Task: estimate the ML-LDA result for the (111) surface plane of Nb6RhGa (Pm-3).
Answer: specific surface energy 2.68 J/m^2